Properties predicted by machine learning for known or invented materials

Calculations on Zr$_{3}$Ti$_{3}$GeH$_{6}$ (P3m1) with ML-r²SCAN yield a shear modulus of 63 GPa.
Calculations on amorphous magnesium silicon oxynitride (Si/(Mg+Si) = 0.12, N/(N+O) = 0.28) with ML-r²SCAN+rVV10 (remark: a learned potential made the glass) yield a Young's modulus of 128 GPa.
Calculations on the (11$\bar{1}$) Mg$_{4}$BeSi$_{10}$O$_{25}$ surface (P2/c) with ML-r²SCAN yield a surface energy of 1.3 J/m2.
With ML-r²SCAN+rVV10, we obtain for the (110) Ac$_{3}$S$_{4}$ surface (I$\bar{4}$3d) a work function of 2.7 eV.
Calculations on the Al$_{x}$Ga$_{1-x}$Sb (x = 0.75)/InAs interface grown on ZnSe$_{0.0625}$Te$_{0.9375}$(001) with ML-HSE06 with spin–orbit coupling (remark: this method failed a lab check) yield an electron barrier from the first layer into the second of -1.3 eV.
Calculations on GdAlO$_{3}$(001) with an InGaSb$_{2}$(100) [zincblende (110)] overlayer with ML-r²SCAN+rVV10 (remark: this method failed a lab check) yield a work of separation of 0.7 J/m².
With ML-r²SCAN, we obtain for Mn$_{12}$Fe$_{17}$ (I$\bar{4}$3m) a plasma frequency of 1.9 eV.
Calculations on the (Ge_Zn + Zn_Ge) defect complex in SrZnGe (P6$_{3}$/mmc) (charge: 0) with ML-r²SCAN yield an energy to exchange two nearby atoms of 1.0 eV.